Estimates, from a fitted model

# ML-estimated bulk modulus [GPa]; ML-estimated melting point [kelvins]; ML-estimated Debye temperature [K]; ML-estimated Young's modulus [GPa]
V2Nb: 185, 2087, 319, 110
HoFe0.7Cr0.3O3: 184, 2004, 469, 220
Ta2P5: 163, 1825, 474, 250
Sm3S: 58, 1745, 213, 75
N2VSiO5: 29.9, 775, 377, 52
FeP2Ru2: 211, 1582, 421, 260
Y3Sb4Ru3: 114, 1887, 273, 130
Hf0.92Nb0.08C0.967 (Fm-3m): 246, 3942, 556, 450
O0.06Os0.94: 395, 3061, 445, 599
MgH (magnesium monohydride): 43.4, 869, 564, 65
NbO1.9Te0.1: 178, 1929, 496, 200
BaSm2Al2O7: 157, 2022, 528, 240
Rh0.92S0.08: 250, 1911, 414, 310
Ca3CoAg3AsP3: 79, 1419, 299, 110
Ta0.4Zr0.6C0.98 (Fm-3m): 265, 3669, 650, 480
NaMoVO6: 54, 1025, 366, 68
Ta2SbC: 211, 2422, 319, 230
TmOs4P12: 197, 1822, 488, 260
HfH4C2O6 (C2/c): 32.2, 745, 336, 47
Fe2Ge: 155, 1242, 362, 140
W3NO2: 310, 2166, 386, 340
Al0.72Si0.08Co6.32W0.88: 212, 1549, 454, 270
Zn(ClO3)2: 20.9, 466, 272, 33
MgNi2As4: 94, 1140, 301, 100
Zn8Ni8O19: 169, 1483, 409, 140
Pr2Be2GeO6.98S0.02 (P-42_1m): 150, 1834, 519, 180
HfTl2S3: 31.4, 1215, 163, 42
Ce0.1Pr0.9: 28.7, 1121, 142, 38
Ba0.25Ca0.75Te: 37.7, 1944, 217, 56
Ho3InO: 91, 1999, 276, 140
Ge0.8Co6.32W0.704Te0.176: 199, 1456, 385, 210
B4SbF9: 8.1, 321, 182, 13